# A fitted model's guesses for materials that may not exist (not first-principles results)

When TiAl3-type NbGa₃(001)/hexagonal tungsten diselenide (0001) is calculated with ML-r2SCAN+rVV10 with HSE06 band edges (remark: this method failed a lab check), the Schottky barrier height for electrons is 0.5 eV.

When orthorhombic dimolybdenum carbide (010)/rhombohedral bismuth telluride (0001) is calculated with ML-r2SCAN+rVV10 with HSE06 band edges (remark: this method failed a lab check), the Schottky barrier height for electrons is -0.6 eV.

We ran ML-r2SCAN+rVV10 with HSE06 band edges on C49 zirconium disilicide (001)/orthorhombic TaVO₅(100), fit 2 (remark: this method failed a lab check) and found that its Schottky barrier height for electrons is 0.0 eV.

When face-centered cubic platinum(100)/Si₄C(010) [Cm] is calculated with ML-r2SCAN+rVV10 with HSE06 band edges (remark: this method failed a lab check), the Schottky barrier height for electrons is 0.8 eV.

We ran ML-r2SCAN+rVV10 with HSE06 band edges on I4/mmm In(001) on P-1 Nb2Se9(001) (remark: this method failed a lab check) and found that its Schottky barrier height for electrons is 0.7 eV.

When P63/mmc Zn(0001) on P42/mnm CoF2(100), fit 3 is calculated with ML-r2SCAN+rVV10 with HSE06 band edges (remark: this method failed a lab check), the Schottky barrier height for electrons is 1.8 eV.

When NaCl-type thorium monoselenide (100)/hexagonal aluminum nitride (101̄0), fit 2 is calculated with ML-r2SCAN+rVV10 with HSE06 band edges (remark: this method failed a lab check), the Schottky barrier height for electrons is 2.1 eV.

We ran ML-r2SCAN+rVV10 with HSE06 band edges on C2/m Pt3Si(110) on R-3m B(10-11) (remark: this method failed a lab check) and found that its Schottky barrier height for electrons is 1.7 eV.

When hexagonal Zr₃Al₃C₅(0001)/trigonal GST(0001) is calculated with ML-r2SCAN+rVV10 with HSE06 band edges (remark: this method failed a lab check), the Schottky barrier height for electrons is -0.1 eV.

We ran ML-r2SCAN+rVV10 with HSE06 band edges on body-centered cubic niobium(110)/rhombohedral KDyS₂(101̄4) (remark: this method failed a lab check; 4f levels left out) and found that its Schottky barrier height for electrons is 0.4 eV.

We ran ML-r2SCAN+rVV10 with HSE06 band edges on body-centered cubic sodium(100)/antiferroelectric lead zirconate (001) (remark: this method failed a lab check) and found that its Schottky barrier height for electrons is -0.1 eV.

When fcc copper(100)/trigonal hafnium disulfide (0001) is calculated with ML-r2SCAN+rVV10 with HSE06 band edges (remark: this method failed a lab check), the Schottky barrier height for electrons is 0.2 eV.

We ran ML-r2SCAN+rVV10 with HSE06 band edges on tetragonal molybdenum dioxide (100)/cubic gallium phosphide (111)B (remark: this method failed a lab check) and found that its Schottky barrier height for electrons is 1.9 eV.

We ran ML-r2SCAN+rVV10 with HSE06 band edges on trigonal tantalum hemicarbide (0001)/tetragonal lead titanate (100) (remark: this method failed a lab check) and found that its Schottky barrier height for electrons is 0.2 eV.

When hexagonal Mn₅Ge₃(101̄0)/monoclinic lanthanum oxyorthosilicate (101̄) is calculated with ML-r2SCAN+rVV10 with HSE06 band edges (remark: this method failed a lab check), the Schottky barrier height for electrons is 2.6 eV.

We ran ML-r2SCAN+rVV10 with HSE06 band edges on cubic titanium carbide (100)/half-Heusler YNiSb(100) (remark: this method failed a lab check) and found that its Schottky barrier height for electrons is 0.3 eV.